Learned estimates of DFT results (not simulated directly).

crystal  space group  system  functional  remark  result
PbCuMnS3  C222_1  -  ML-r2SCAN+rVV10  -  bulk elastic modulus 51.3 GPa
GeSn (Sn fraction 0.125)/SiGe (Ge fraction 0.625) heterojunction, coherently strained to (001)-oriented Si  -  -  ML-HSE06+SOC  this method failed a lab check  valence band discontinuity ΔE_v (positive if higher in Ge0.875Sn0.125) 0.66 eV
Li3Al3Sn5  P-43m  -  ML-HSEsol  -  estimated bandgap 0.42 eV
amorphous Ti57La39Zr4 oxide  -  -  ML-r2SCAN+rVV10  a learned potential made the glass  dens. 5.08 g/cc
amorphous Ge34As13Se53  -  -  ML-HSE06  a learned potential made the glass  estimated band gap excluding tail states 1.96 eV
Dy2HfMgTa2O11  P222  interstitial O, in the growth that favours it most  ML-r2SCAN with HSE06 band edges  further charges may be stable  E_form (E_F at midgap) 1.91 eV
P4/nmm HfSiS(001) on Fm-3m ScAs(100)  -  -  ML-r2SCAN+rVV10  this method failed a lab check  W_sep 0.51 J/m^2
MgCu2Si2Rh2Se9  C2  -  ML-r2SCAN+rVV10  -  effective mass (holes) 1.35 m0
K3AuO2  P4_2/mnm  absolute temperature 300 K  ML-r2SCAN  -  phonon thermal conductivity of the isotopically pure crystal 1.49 W/(m K)
Be2SnSiP4  I-4  -  ML-r2SCAN  -  effective mass (holes) 0.42 m0
Be3WN4  Pnma  V(N) defect, at the chemical potential limit most favorable to the defect  ML-r2SCAN with HSE06 band edges  further charges may be stable  E_form (E_F at midgap) 1.83 eV
NiSi2(110)/ML PdSe2 junction  -  -  ML-r2SCAN+rVV10  -  unrelaxed interfacial cleavage energy 1.46 J/m^2
β-Ga2O3(100) with a HfOs overlayer  -  -  ML-r2SCAN  -  areal energy density of the interface -1.78 J/m^2
MgSc2Pt2  I4/mmm  -  ML-r2SCAN  -  shear elastic modulus 31.7 GPa
SiO2/HfO2 (amorphous, oxide dipole layer with In/Rb = 50/50)  -  -  ML-r2SCAN  a learned potential made the glass; this method failed a lab check; the HfO2 is largely crystalline  threshold voltage shift -1.204 V
Au(111) on WSi2(110) (molybdenum disilicide structure)  -  -  ML-r2SCAN+rVV10  this method failed a lab check  W_sep 2.55 J/m^2
Al2GeO5  Cmcm  -  ML-r2SCANh  -  clamped-ion dielectric permittivity ε(∞) 3.11
Ba4Al6O13  R32  Al migration by the vacancy mechanism, charge: 3, path: the easiest  ML-HSE06 on a learned potential's paths  -  activation energy for migration 1.89 eV
LiGeSe2  C2/m  absolute temperature 300 K  ML-r2SCAN+rVV10  -  phonon thermal conductivity of the isotopically pure crystal 1.41 W/(m K)
Zr3Sc2Rh5  Fmm2  -  ML-r2SCAN  -  estimated bandgap 0.00 eV
CaCuMgF6  P-31c  -  ML-HSE06  -  estimated bandgap 4.37 eV
TiTaF7  C222_1  -  ML-r2SCAN+U+rVV10  -  bulk elastic modulus 44.0 GPa
amorphous Al41Si38Ta21 oxide  -  -  ML-r2SCAN  a learned potential made the glass  formation energy E_f -2.99 eV atom⁻¹
Cu8NiTe8S3  P6_3/mmc  (0001)-oriented surface  ML-r2SCAN+rVV10  -  E_vac − E_F 5.15 eV